Estimates, from a fitted model

ML-estimated enthalpy of formation ΔH_f [eV/at.]
P8Rb5 = -0.52
Rb2W = 0.35
I6Ir2 = -0.22
AsCu3O4 = -0.9
FOSm = -4.2
Cl8Cs2HgK2Pt = -1.6
Fe1.5Ti1.5O4 = -2.5
H4O6SSr = -1.7
F17K7Nb2 = -3.2
tetragonal PbO1.908S0.06 [P4_2/mnm] = -1.0
Al2Cl2Gd2O9Si2 = -3.4
Rb3Fe4BrO7 = -1.8
Na3LaO3 = -2.4
Ce2Pt = -0.8
AlCu3 = -0.18
CS3Sr = -1.1